{"compound": "Pt", "system": "dilute solid solution of aluminum", "method": "ML-r²SCAN", "impurity solution energy relative to its pure element [eV]": -3.0}
{"compound": "Y14Sc4Zn9InCu2", "space_group": "Imm2", "method": "ML-r²SCAN", "ΔHf [eV atom⁻¹]": -0.3}
{"compound": "(100) Sr2Ru3Al3 surface", "space_group": "Immm", "method": "ML-r²SCAN", "WF [eV]": 3.4}
{"compound": "LaPd4Si2", "space_group": "Pnnm", "system": "neutral silicon vacancy (VSi), silicon-rich environment", "method": "ML-r²SCAN", "formation energy [eV]": 2.1}
{"compound": "MgF2", "space_group": "P-31m", "method": "ML-r²SCAN", "εs": 5.4}
{"compound": "SrSiN2", "space_group": "P21/c", "system": "Y on Sr's site", "method": "an ML model of the study of a defect (r2SCAN, against HSE06's band edges, with one trapped carrier's self-interaction removed)", "remark": "further charges may be stable", "defect formation energy E_f (EF at midgap, most favorable chemical potentials) [eV]": 0.6}
{"compound": "BaBiO2Br", "space_group": "Cmme", "method": "ML-r²SCAN", "bulk elastic modulus [GPa]": 40}
{"compound": "TiNi8H5", "space_group": "Pm-3m", "system": "(310) surface", "method": "ML-r²SCAN", "surface energy γ [J m-2]": 1.7}